Predictions of a model fitted to DFT for real and hypothetical materials (not simulated directly)

* cubic TaIr₃ (100) on top of hexagonal LaGa₂ (10-11): ML-r2SCAN+rVV10 work function of TaIr₃ minus that of LaGa₂ 1.4 eV
* B2 TbMg (100) on top of hexagonal Ti₂AlC (0001): ML-r2SCAN+rVV10 work function of TbMg minus that of Ti₂AlC -1.7 eV
* I4/mmm In(001) on Pm-3m ErMg(110), fit 3: ML-r2SCAN+rVV10 work function of In minus that of ErMg 0.2 eV
* bcc Mo (110) on top of cubic YIr₂ (100): ML-r2SCAN+rVV10 work function of Mo minus that of YIr₂ 0.1 eV
* rhombohedral PdCoO₂ (01-15) on top of cubic CoSi₂ (111), lattice match 2: ML-r2SCAN+rVV10 work function of PdCoO₂ minus that of CoSi₂ -0.4 eV
* C49 ZrSi₂ (010) on top of tetragonal YB₄ (100): ML-r2SCAN+rVV10 work function of ZrSi₂ minus that of YB₄ 0.9 eV
* fcc Al (111) on top of cubic CoSi₂ (111): ML-r2SCAN+rVV10 work function of Al minus that of CoSi₂ -1.1 eV
* P63/mmc Mg(0001) on Fm-3m LaMg3(100): ML-r2SCAN+rVV10 work function of Mg minus that of LaMg₃ 0.6 eV
* orthorhombic YSi (010) on top of cubic LaPt₂ (111): ML-r2SCAN+rVV10 work function of YSi minus that of LaPt₂ -1.3 eV
* TiSi₂ (010) (Fddd) on top of tetragonal Y₂BiO₂ (101): ML-r2SCAN+rVV10 work function of TiSi₂ minus that of Y₂BiO₂ 1.2 eV
* Pmmn Ag3Sn(001) on Pmmn RuB2(110): ML-r2SCAN+rVV10 work function of Ag₃Sn minus that of RuB₂ -1.0 eV
* cubic NbC (100) on top of tetragonal FePt (001): ML-r2SCAN+rVV10 work function of NbC minus that of FePt -0.9 eV
* tetragonal FePt (101) on top of trigonal TiTe₂ (0001), lattice match 2: ML-r2SCAN+rVV10 work function of FePt minus that of TiTe₂ -0.1 eV
* bcc W (110) on top of β′-NbRu (101): ML-r2SCAN+rVV10 work function of W minus that of NbRu 0.4 eV
* antifluorite Ir₂P (111) on top of cubic TiIr₃ (100): ML-r2SCAN+rVV10 work function of Ir₂P minus that of TiIr₃ 0.0 eV
* rhombohedral B₁₃C₂ (0001) on top of cubic MgPd (111): ML-r2SCAN+rVV10 work function of B₁₃C₂ minus that of MgPd 0.9 eV
* Fm-3m LaSe(100) on Fm-3m TaC(100): ML-r2SCAN+rVV10 work function of LaSe minus that of TaC -1.3 eV
* cubic ScPt₃ (100) on top of fcc Co (110), lattice match 3: ML-r2SCAN+rVV10 work function of ScPt₃ minus that of Co 0.6 eV
* trigonal Co₂AlSi₂ (01-11) on top of hexagonal Sc₅Si₃ (10-10): ML-r2SCAN+rVV10 work function of Co₂AlSi₂ minus that of Sc₅Si₃ 1.4 eV
* hexagonal Re (10-10) on top of fcc Cu (110), lattice match 3: ML-r2SCAN+rVV10 work function of Re minus that of Cu 0.3 eV
* Fm-3m PtIn2(110) on Im-3m W(110): ML-r2SCAN+rVV10 work function of PtIn₂ minus that of W -0.5 eV
* hexagonal NdGa₂ (10-11) on top of tetragonal Zr₂Ni (101): ML-r2SCAN+rVV10 work function of NdGa₂ minus that of Zr₂Ni 0.4 eV
* cubic HoTe (100) on top of tetragonal TiAlN₂ (001) [rock salt (100)]: ML-r2SCAN+rVV10 work function of HoTe minus that of TiAlN₂ 1.7 eV
* C15 YRh₂ (111) on top of hexagonal Hf₅Ge₃ (0001): ML-r2SCAN+rVV10 work function of YRh₂ minus that of Hf₅Ge₃ 0.1 eV